Output of a DFT surrogate for materials that may not exist (not calculations)

## orthorhombic CoAuSeI [#26]
ML-HSEsol results
ε(0): 8